According to ML-r2SCAN+rVV10, Ba2TmCoSe5 in Cmc21 has a vibrational free energy (50 K) of 21.4 meV/atom.